Estimates from a network trained on simulations for real and hypothetical materials:

a-Sb20Se52Sn28 by ML-r²SCAN+rVV10 (remark: a learned potential made the glass) -> ΔE_form -0.22 eV/atom